Output of a DFT surrogate (not first-principles results).

Crystal & Symmetry & Functional & Volume [Å³/atom] \\
\hline
monoclinic GaCoMo7PdRh6 & #12 & ML-r²SCAN & 14.3 \\